formula	space group	case	functional	remark	(0/−) CTL below the CBM [eV]
BaAg2SnSeS3	P1	K_{Ba}	ML-r²SCAN+rVV10 with HSE06 band edges	further charges may be stable	1.16
KDyS2	R-3m	N_{S}	ML-r²SCAN+rVV10 with HSE06 band edges	further charges may be stable; 4f levels left out	2.42
ordered Mg0.25Zn0.75O	Cm	N_{O}	ML-HSE	further charges may be stable	1.37
YScO2(O2)	Cm	F_{O}	ML-r²SCAN with HSE06 band edges	further charges may be stable	3.48
Al4Ag4Po3Te3Se2	C2	Vac_{Ag}	ML-HSE	further charges may be stable	1.50
CuScO2	P63/mmc	H_{i}	ML-DD-RSH-CAM	further charges may be stable	1.92
Cu2MgGeTe4	I-42m	Cr_{Mg}	ML-HSE	further charges may be stable	0.20